Estimated by a model fitted to DFT

ML-predicted r²SCAN+rVV10 run on R-3c Al2O3(0001) on R-3m UO2F2(0001) finished: ideal work of separation = 0.5 J m⁻²
ML-predicted r²SCAN+rVV10 run on LiPd(0001) [P6̄m2] on top of niobium-tin(100) [Pm3̄n] finished: ideal work of separation = 3.4 J m⁻²